# ML estimates

triclinic CaS2C2N2 (P1) by ML-r2SCAN meta-GGA → static k value 8.4
orthorhombic AlScSe3 (Ama2) by ML-r2SCAN and r2SCAN+rVV10 → static k value 10.4
tetragonal Zn2Cu2O3 (P42/nmc) by ML-r2SCAN meta-GGA → static k value 9.7
monoclinic CaMgSbO4F (C2/c) by ML-r2SCAN meta-GGA → static k value 11.9
Li2ZnSiTe3O (Cm) by ML-r2SCANh → static k value 8.9
cubic Bi4Cu3Sc3 (I-43d) by ML-r2SCANh → static k value 44.6
orthorhombic ZrAg2TeS2 (Imm2) by ML-r2SCAN and r2SCAN+rVV10 → static k value 13.7
cubic Ag4Na16GeTe12 (I23) by ML-HSE06 hybrid DFT → static k value 10.9